Machine-learning estimates, not calculations

[ML-estimated r2SCAN+rVV10] Ce (111)/NbB (010) (CrB type) (remark: this method has passed no lab check, and failed one on pairs that react): interfacial work of separation = 3.42 J/m^2
[ML-estimated r2SCAN+rVV10] orthorhombic PtSi (011)/cubic MnS (100) (remark: this method failed a lab check: work of separation): interfacial work of separation = 1.14 J/m^2
[ML-estimated r2SCAN+rVV10] Pnma Nb2C(201) on P63/mmc Tm(0001): interfacial work of separation = 3.7 J/m^2
[ML-estimated r2SCAN+rVV10] Pm-3m LaSn3(100) on I-4 ZnGa2Se4(100) (remark: this method failed a lab check: work of separation): interfacial work of separation = 0.89 J/m^2
[ML-estimated r2SCAN+rVV10] Ce(111) on TiSi(210) (FeB structure) (remark: this method has passed no lab check, and failed one on pairs that react): interfacial work of separation = 2.54 J/m^2
[ML-estimated r2SCAN+rVV10] tetragonal MoSi2 (101)/C15 YNi2 (111): interfacial work of separation = 3.63 J/m^2
[ML-estimated r2SCAN+rVV10] Pnma Ir2Si(001) on Fd-3m La2Hf2O7(110) (remark: this method failed a lab check: work of separation): interfacial work of separation = 1.17 J/m^2
[ML-estimated r2SCAN+rVV10] I4/mmm Bi2O2Se(112) on P-3m1 CaMg2N2(10-11): interfacial work of separation = 1.3 J/m^2
[ML-estimated r2SCAN+rVV10] α-MoB (001)/orthorhombic Ag3Sn (001): interfacial work of separation = 2.09 J/m^2
[ML-estimated r2SCAN+rVV10] hexagonal ZrNi3 (0001)/cubic ZrRu (111): interfacial work of separation = 4.05 J/m^2
[ML-estimated r2SCAN+rVV10] hexagonal Pt2B (0001)/cubic RbH (100) (remark: this method failed a lab check: work of separation): interfacial work of separation = 1.32 J/m^2
[ML-estimated r2SCAN+rVV10] marcasite-type CuSe2 (101)/MAX-phase Ti2GaN (10-11): interfacial work of separation = 2.83 J/m^2
[ML-estimated r2SCAN+rVV10] Cmcm Zr3AlN(010) on Pm-3m FeCo(110): interfacial work of separation = 4.22 J/m^2
[ML-estimated r2SCAN+rVV10] tetragonal FePt (100)/hexagonal WN (10-12): interfacial work of separation = 4.52 J/m^2
[ML-estimated r2SCAN+rVV10] orthorhombic La3TaO7 (100)/kesterite Cu2ZnSnS4 (001): interfacial work of separation = 1.78 J/m^2
[ML-estimated r2SCAN+rVV10] hexagonal Nb3S4 (10-10)/tetragonal Mo5Si3 (110): interfacial work of separation = 1.97 J/m^2
[ML-estimated r2SCAN+rVV10] rutile IrO2 (110)/cubic BP (110) (remark: this method failed a lab check: work of separation): interfacial work of separation = 2.23 J/m^2
[ML-estimated r2SCAN+rVV10] NaTl-type LiGa (111)/rock-salt NdTe (100): interfacial work of separation = 0.82 J/m^2
[ML-estimated r2SCAN+rVV10] Fd-3m YRh2(110) on Pm-3m RuAl(110): interfacial work of separation = 4 J/m^2
[ML-estimated r2SCAN+rVV10] Fm-3m Cu(111) on Cmcm TaB(010): interfacial work of separation = 4.17 J/m^2
[ML-estimated r2SCAN+rVV10] trigonal Ti6O (0001)/CsCl-type NdZn (110): interfacial work of separation = 2.95 J/m^2
[ML-estimated r2SCAN+rVV10] Fd-3m ZnCr2O4(110) on Cmc21 BaZnF4(010): interfacial work of separation = 0.91 J/m^2
[ML-estimated r2SCAN+rVV10] Pm-3m LaZn(100) on I4/m Ti5Se4(110): interfacial work of separation = 1.54 J/m^2
[ML-estimated r2SCAN+rVV10] tetragonal Ba2ZnN2 (001)/tetragonal ZnGa2Te4 (100): interfacial work of separation = 0.61 J/m^2
[ML-estimated r2SCAN+rVV10] P63/mcm Nb5N6(10-10) on I4/mcm Nb5Si3(100): interfacial work of separation = 4.4 J/m^2
[ML-estimated r2SCAN+rVV10] Pm-3m LuPd(100) on Fm-3m NbN(100): interfacial work of separation = 2.69 J/m^2
[ML-estimated r2SCAN+rVV10] cubic LiBr (100)/cubic InAs (100): interfacial work of separation = 0.27 J/m^2
[ML-estimated r2SCAN+rVV10] monoclinic Pt5Se4 (001)/tetragonal CdSiAs2 (110) (remark: this method failed a lab check: work of separation): interfacial work of separation = 0.87 J/m^2
[ML-estimated r2SCAN+rVV10] orthorhombic SrHfO3 (010)/tetragonal BaHfN2 (001): interfacial work of separation = 2.83 J/m^2
[ML-estimated r2SCAN+rVV10] rhombohedral Bi2Te2S (0001)/trigonal Te (10-10): interfacial work of separation = 0.23 J/m^2
[ML-estimated r2SCAN+rVV10] L12 NbRh3 (110)/perovskite PrScO3 (100) (remark: this method failed a lab check: work of separation): interfacial work of separation = 2.37 J/m^2
[ML-estimated r2SCAN+rVV10] hexagonal La (0001)/c-BN (110) (remark: this method failed a lab check: work of separation): interfacial work of separation = 1.62 J/m^2